A fitted model's guesses for known or invented materials:

With ML-DFT-HSE06, we obtain for the (130) surface of Pb4EuSb3O13 (Cm) (from the bulk band edges) an ionization potential (IP) of 6.40 eV.
Calculations on a neutral vacancy on the oxygen sublattice in Cu3GeO2(PO4)2 (#5) (oxygen chemical potential at its upper limit) with ML-DFT-r2SCAN yield a formation energy E_f of 2.96 eV.
Calculations on Ni2CoF6 (#23) with ML-r²SCAN+U yield a G of 35.5 GPa.
With ML-r²SCAN+rVV10, we obtain for MgNbO4 (P-1) an E_f of -2.73 eV/atom.
With ML-DFT-r2SCAN, we obtain for the Sn3Ir/amorphous HfO2 interface (remark: a learned potential made the glass) an unrelaxed W_ad of 0.41 J/m^2.
Calculations on P42/mnm IrO2(110) on P63mc CdSe(11-20) with ML-r²SCAN+rVV10 with HSE06 band edges (remark: this method failed a lab check) yield an n-type barrier height of 0.27 eV.
With ML-DFT-r2SCAN, we obtain for Y10Pt5Sb (#125) a G of 22.6 GPa.
Calculations on amorphous Al56Si23Fe21 oxide with ML-DFT-r2SCAN (remark: a learned potential made the glass) yield a DC dielectric constant of 8.1.
With ML-r²SCAN+rVV10 with HSE06 band edges, we obtain for MgH2(110) [P42/mnm] with a LaOBr(001) [P4/nmm] overlayer a ΔE_v (LaOBr relative to MgH2) of -0.78 eV.
With ML-r²SCAN+rVV10, we obtain for SrCa3Se2S2 (I4/mmm) (at 300 K) a lattice thermal conductivity κ_l in the absence of isotopic disorder of 10.0 W/(m K).
With ML-r²SCAN+rVV10, we obtain for melt-quenched amorphous Al0.54Ta0.25Sc0.21O1.75 (remark: a learned potential made the glass) a Young's modulus of 132 GPa.
Calculations on (V,Sn)O_x-inserted amorphous SiO2/HfO2 (inserted cations: 75% V, 25% Sn) with ML-DFT-r2SCAN (remark: a learned potential made the glass; this method failed a lab check; the HfO2 is largely crystalline) yield a ΔV_T of -0.178 V.
Calculations on amorphous Ga27S73 with ML-r²SCAN+rVV10 (remark: a learned potential made the glass) yield a mass density of 2.79 g/cm3.
With ML-r²SCAN+U, we obtain for DyNi(SO4)(OH)3 (#62) a valence-band hole effective mass of 7.7 m0.
Calculations on ZrGe2 on GaAs(001) with ML-DFT-r2SCAN yield an interface energy per unit area of 0.17 J/m^2.
With ML-DFT-r2SCAN, we obtain for Mg2AlC(10-10) (#194) a γ_surf of 0.92 J/m^2.
Calculations on silver-site nickel in AgAuO2 (#14) with ML-r²SCAN with HSE06 band edges (remark: further charges may be stable) yield a (+1/0) defect level above the top of the valence band of 0.99 eV.
With ML-r²SCAN+rVV10, we obtain for C22H42N4NiO6 (#2) a valence-band hole effective mass of 20.9 m0.
With ML-r²SCAN+rVV10, we obtain for Cs4K2Rb6Mn3P8Au9 (R-3m) a predicted electronic band gap of 1.12 eV.
Calculations on an amorphous Si0.7La0.3O1.13N0.48/3C-SiC gate stack with ML-r²SCAN with hybrid band edges (remark: a learned potential made the glass; this method failed a lab check) yield an electron tunneling barrier of 3.00 eV.
With ML-DFT-r2SCAN, we obtain for La2GeO2S3 (#62) an average linear thermal expansion coefficient at 300 K of 12.1 ppm/°C.
With ML-DFT-r2SCAN, we obtain for La2RuAgN (#123) an ω_p of 4.11 eV.
Calculations on NaNd2OsSe6 (P21/c) with ML-DFT-r2SCAN yield an effective mass of electrons of 1.75 m0.
Calculations on the CdS(0001)/Yb interface with ML-DFT-r2SCAN yield an interface energy per unit area of -4.73 J/m^2.